formula  space group  functional  plasma frequency ωp [eV]
monoclinic La₆Ru₂Sn  C2/m  ML-r2SCAN  2.45
rhombohedral AgAu₂Cu₂Mg₂Zn  R3  ML-r2SCAN  7.45
ScFePdGa  Imm2  ML-r2SCAN  2.57
monoclinic Hf₂Pd₈Y  C2/m  ML-r2SCAN  3.54